{"formula": "hexagonal LiCaP", "sg": "P6₃/mmc, No. 194", "case": "antisite P on the Li sublattice (P_Li), in the growth that favours it most", "xc": "ML-r2SCAN with HSE06 band edges", "remark": "further charges may be stable", "formation energy with Fermi level in mid gap [eV]": 1.83}